| Crystal | Symmetry | Theory | Remark | Result |
|---|---|---|---|---|
| Ba3Ra2Ta10O30 | I4/m | ML-r2SCAN meta-GGA | without LO-TO splitting | highest Γ-point phonon frequency 904 cm⁻¹ |
| Ra4SrCaO12 | Cmce | ML-r2SCAN meta-GGA | - | shear modulus 39.7 GPa |
| Ca3AuZn3 | C2/m | ML-r2SCAN meta-GGA | - | predicted energy gap 0.00 eV |
| LiCa4B3N6 | Im-3m | ML-r2SCAN meta-GGA | - | bulk modulus K 95 GPa |